Formula & Theory & Remark & Conduction band discontinuity ΔE_c (positive if higher in the insulator) [eV] \\
\hline
amorphous Al0.5Ti0.5O1.5N0.17/4H-SiC stack & ML-r2SCAN with hybrid band edges & a learned potential made the glass; this method failed a lab check & -0.22 \\
amorphous Ba2P2O7/single-layer WS2 stack & ML-r2SCAN with hybrid band edges & a learned potential made the glass; this method failed a lab check & 3.38 \\